# Neural-network predictions (not calculations)

According to ML-r2SCAN+U, rhombohedral CrY₃O₆ (R3̄) has a F_vib including zero-point energy at 200 K of 55.5 meV/atom.

According to ML-r2SCAN, orthorhombic EuLiF₄ (Cmm2) has a F_vib including zero-point energy at 200 K of 37.4 meV/atom.

At the ML-r2SCAN level, monoclinic VP₂ (C2/m) shows a F_vib including zero-point energy at 200 K of 50.3 meV/atom.

At the ML-r2SCAN level, rhombohedral HfCo₃TcBIr₈ (R3̄m) shows a F_vib including zero-point energy at 200 K of 11.9 meV/atom.

According to ML-r2SCAN, rhombohedral Ba₃La₂Se₆O₁₈ (R3̄c) has a F_vib including zero-point energy at 200 K of 40.4 meV/atom.

At the ML-r2SCAN+U level, tetragonal Cr₂La₂SrS₇ (I4/mmm) shows a F_vib including zero-point energy at 200 K of 14.4 meV/atom.

According to ML-r2SCAN, rhombohedral Ga₂CO (R3̄m) has a F_vib including zero-point energy at 200 K of 55.3 meV/atom.

According to ML-r2SCAN+U, Rb2LiCoF6 (Immm) has a F_vib including zero-point energy at 200 K of 25.0 meV/atom.

At the ML-r2SCAN level, orthorhombic Ag₃SbS₄ (Pmn2₁) shows a F_vib including zero-point energy at 200 K of -6.7 meV/atom.

According to ML-r2SCAN, cubic SnCu₄Hf (F4̄3m) has a F_vib including zero-point energy at 200 K of -1.2 meV/atom.

According to ML-r2SCAN+U, trigonal CoAcTeO₆ (P312) has a F_vib including zero-point energy at 200 K of 62.4 meV/atom.

According to ML-r2SCAN, monoclinic BiTlAs₂Se₆ (P2₁) has a F_vib including zero-point energy at 200 K of -18.7 meV/atom.

According to ML-r2SCAN+rVV10, rhombohedral As₄In₃ (R3̄m) has a F_vib including zero-point energy at 200 K of -9.3 meV/atom.

According to ML-r2SCAN, monoclinic Tc₂Sc₂C₃ (C2/m) has a F_vib including zero-point energy at 200 K of 58.6 meV/atom.

At the ML-r2SCAN level, MgRh2O4 (Fd-3m) shows a F_vib including zero-point energy at 200 K of 67.7 meV/atom.

According to ML-r2SCAN, tetragonal Pd₂SrP₂ (I4/mmm) has a F_vib including zero-point energy at 200 K of 4.1 meV/atom.

At the ML-r2SCAN+U level, monoclinic V₂CrAgO₇ (P2/c) shows a F_vib including zero-point energy at 200 K of 60.2 meV/atom.

According to ML-r2SCAN, tetragonal MgCuGe₂N₄ (I4̄) has a F_vib including zero-point energy at 200 K of 67.5 meV/atom.

According to ML-r2SCAN, CdCo2Se4 (Fd-3m) has a F_vib including zero-point energy at 200 K of 13.0 meV/atom.

According to ML-r2SCAN, orthorhombic Er₃SiN (Cmcm) has a F_vib including zero-point energy at 200 K of 13.8 meV/atom.

At the ML-r2SCAN level, hexagonal RhGd₂Si₃ (P6/mmm) shows a F_vib including zero-point energy at 200 K of 17.8 meV/atom.

According to ML-r2SCAN+U, orthorhombic Cr₂VPO₈ (Cmcm) has a F_vib including zero-point energy at 200 K of 80.8 meV/atom.

At the ML-r2SCAN level, rhombohedral MnMgLa₂O₆ (R3̄) shows a F_vib including zero-point energy at 200 K of 52.5 meV/atom.

At the ML-r2SCAN level, triclinic Sn₃Te₃Ir₄PdSe (P1̄) shows a F_vib including zero-point energy at 200 K of -3.8 meV/atom.